Estimates from a network trained on simulations for materials that may not exist (not first-principles results):

We ran ML-HSE06 on ZnPrAsO (P4/nmm) (remark: 4f levels left out) and found that its predicted electronic band gap is 1.48 eV. We ran ML-r²SCAN on Mg2ZrZn3 (P-3) and found that its ωp is 3.64 eV. We ran ML-r²SCAN on MoSc2O6 (P21/c) and found that its predicted electronic band gap is 2.55 eV. When Ba2Rb2SbP (Cmm2) is calculated with ML-r2SCAN+rVV10, the shear modulus is 7.7 GPa. We ran ML-r²SCAN on Ga16LiSi24Te8 (P-3m1) and found that its predicted electronic band gap is 0.00 eV. We ran ML-r²SCAN on a neutral V_{O} center in C13H14MnNO3 (C2) (O-rich) and found that its formation energy is 3.68 eV. When amorphous 85Ga2O3-15Al2O3 (mol%) is calculated with ML-r2SCAN+rVV10 (remark: a learned potential made the glass), the Young's modulus (Y) is 122 GPa. We ran ML-r2SCAN+rVV10 on amorphous Hf65Al16Zr12Sr7 oxide (remark: a learned potential made the glass) and found that its E_form is -3.64 eV per atom.